orthorhombic ZnTlP14 (Pnma, no. 62) by ML-r2SCAN => non-SOC r2SCAN band gap 0.92 eV
rhombohedral CaZnO2 (R3m, no. 160) by ML-r2SCAN => non-SOC r2SCAN band gap 2.43 eV
orthorhombic ordered Cs0.2K0.8Cl (Immm, no. 71) by ML-r2SCAN => non-SOC r2SCAN band gap 5.65 eV
monoclinic SrB2S4 (Cc, no. 9) by ML-r2SCAN => non-SOC r2SCAN band gap 3.13 eV
monoclinic LaIBr2 (P21/m, no. 11) by ML-r2SCAN => non-SOC r2SCAN band gap 2.92 eV
monoclinic BaAgScO3 (P21/m, no. 11) by ML-r2SCAN => non-SOC r2SCAN band gap 2.45 eV
Rb3Ba2PaS6 (C2/m) by ML-r2SCAN => non-SOC r2SCAN band gap 2.41 eV
Cs4Sn7HgI4Br16 (P3) by ML-r2SCAN => non-SOC r2SCAN band gap 1.86 eV
tetragonal AgAlGeSe4 (I-4, no. 82) by ML-r2SCAN => non-SOC r2SCAN band gap 1.84 eV
rhombohedral PtSeO (R-3m, no. 166) by ML-r2SCAN => non-SOC r2SCAN band gap 0.68 eV
orthorhombic K2LiLuAs2 (Ibam, no. 72) by ML-r2SCAN => non-SOC r2SCAN band gap 1.80 eV
tetragonal Sr3Si2O7 (P-4m2, no. 115) by ML-r2SCAN => non-SOC r2SCAN band gap 4.78 eV